formula	space group	functional	VBM depth below vacuum [eV]
TaNiYCaO6(010) surface	Pc	ML-r2SCAN+rVV10	5.98